Surrogate-model predictions for materials that may not exist (not calculations)

Within ML-r2SCAN+rVV10 with HSE06 band edges, F_Te in rhombohedral TeCl2 in R-3m (in the growth that favours it most) (remark: further charges may be stable) is found to have a formation energy with Fermi level in mid gap of 0.74 eV.
Within an ML model of the study of a defect (r2SCAN, against HSE06's band edges), Tm_In in orthorhombic InS in Pnnm (remark: further charges may be stable) is found to have a defect's formation energy in mid-gap, under the growth that favours it of 1.55 eV.